The following values are all machine-learning estimates of the named functional's results, rather than calculations or measurements. Some random noise has been added.

Question: For the Mn_i defect at the Ge(001) face beneath a layer of RhGe (MnP type) (remark: an idealized interface), what is the solute segregation energy (energy with the dopant at its preferred interface site less that with it in the semiconductor) in ML-r2SCAN? Answer: about -2.8 eV.
Question: For Se on the Si sublattice at an interface site in the V2Ga5 (relaxed from COD 9008112)/SiGe(001) stack (remark: an idealized interface), what is the segregation energy per atom (most stable interface position minus a position inside the semiconductor) in ML-r2SCAN? Answer: -2.1 eV.
For the best-site segregation energy of an extra C atom between lattice sites placed at the Ti2Ga3-on-Ge(111) interface (remark: an idealized interface), ML-r2SCAN yields -3.05 eV.
The value we adopt for the ML-r2SCAN segregation energy (energy change on moving the dopant from inside the semiconductor to its most stable interface site) of substitutional C on the Ge site at the interface of Ge(111) with an overlayer of Hf5Ge3 (Mn5Si3 type) (remark: an idealized interface) is about -2.3 eV.
As for an interface holding 8.9 atoms of N per square nanometre between Bi(0001) and TiSi2(010) (C49 structure) (remark: this method has passed no lab check, and failed one on pairs that react), the relaxed adhesion energy (work per area to split the interface, minimized over which surface keeps the impurity) with ML-r2SCAN+rVV10 comes out at about 0.8 J/m2.
We consider interstitial vanadium at the interface between Ti3Au (relaxed from COD 1510314) and Si(001) (remark: an idealized interface), for which the ML-r2SCAN solute segregation energy (energy with the dopant at its preferred interface site less that with it in the semiconductor) is -2.6 eV.
The short answer is that the ML-HSE06 binding energy (neutral pair relative to its separate neutral parts, positive if bound) for an extra Ag atom between lattice sites with a single Sb atom replacing N as its nearest neighbour in BN (P63/mmc) is about 0.37 eV.
Estimated dopant segregation energy (best interface site relative to the semiconductor interior, negative if the interface is preferred) for an interstitial O atom at the interface of Si(110) with an overlayer of Y2Au (remark: an idealized interface) (ML-r2SCAN): about -1.7 eV.
For substitutional N on the Si site adjacent to Co occupying one Ge site in SiGe (F-43m), we find the ML-HSE06 binding energy (separated minus paired, all defects neutral) to be 1.9 eV.
The entry for the As-on-Mo substitution in the first coordination shell of one Mn atom adsorbed on the sheet in monolayer MoTe2 records the ML-HSE06 binding energy (drop in energy from two distant neutral defects to one neutral pair) as 2.3 eV.
[ML-HSE06] The binding energy (energy released when two neutral defects form a neutral pair) for the Sc_Ge substitutional defect as a nearest neighbour of the Cd-on-Ge substitution in SiGe, ordered as zinc blende (the real alloy is random) is about 0.5 eV.
Checked the ML-r2SCAN segregation energy (minimum dopant energy over interface sites minus its energy within the semiconductor) for interstitial Zr where LaZn meets Si(001) (remark: an idealized interface) and got about -1.4 eV.
In ML-r2SCAN+rVV10, the work of separation associated with NiAl(110) in contact with CoSi(001) (FeSi structure) across an interface containing H at 1/3 monolayer coverage (remark: this method has passed no lab check, and failed one on pairs that react) is 2.5 J/m².
The entry for Nb(110) deposited over a sheet density of 4.0e14 B atoms per cm² on niobium monoxide-type NbO(110) (remark: not checked against measurements) records the ML-r2SCAN relaxed separation energy per unit area as 3.5 J/m2.
For the Pt interstitial as a nearest neighbour of one Ru atom in place of a host Ge atom in SiGe, ordered as zinc blende (the real alloy is random), the ML-HSE06 pair binding energy (neutral charge states, negative if unbound) is 1.24 eV.
The predicted segregation energy (final minus initial energy as the dopant leaves the semiconductor interior for the best interface site) for Li at an interstitial site placed at the ScAg-on-SiGe(001) interface (remark: an idealized interface), using ML-r2SCAN, is about -1.1 eV.
The ML-HSE06 prediction for the neutral complex binding energy of a defect pair in tetragonal SrTiO3 with the Cr_Sr substitutional defect next to a vacancy left by a missing Sr atom is 2.7 eV.
Note that the ML-HSE06 defect-defect binding energy for the nearest-neighbour pair of a substitutional Br atom and a single Mo interstitial in Si (Fd-3m) (remark: all defects neutral) is about 1.9 eV.
